ML-r2SCAN+rVV10 gives single-layer SnO contacted by As (0001) an unrelaxed work of separation W_sep of 0.22 J/m².
ML-DFT-r2SCAN predicts that a-In2O3–ZnO–Ga2O3 (59.8 mol% In2O3, 36.1 mol% ZnO, 4.1 mol% Ga2O3) (remark: a learned potential made the glass) has an ε_s of 15.4.